crystal, space group, system, method, remark, "defect's formation energy in mid-gap, under the growth that favours it [eV]"
Zn4Te3Se, P-43m, Al_i, "an ML model of the study of a defect (r2SCAN+rVV10, against HSE06's band edges)", further charges may be stable, 2.63